Properties predicted by machine learning for materials that may not exist (not calculations):

KNbO3/PbZr0.5Ge0.5O3 on CaZr0.75Ti0.25O3(001) by an ML model of a dielectric-dependent hybrid + spin-orbit coupling (remark: this method failed a lab check) -> valence band discontinuity ΔEv (positive if higher in the first layer) -0.78 eV
La0.5Y0.5InO3/Ba0.5Sr0.5TiO3 on BaSn0.25Ti0.75O3(001) by an ML model of a dielectric-dependent hybrid + spin-orbit coupling (remark: this method failed a lab check) -> valence band discontinuity ΔEv (positive if higher in the first layer) -0.26 eV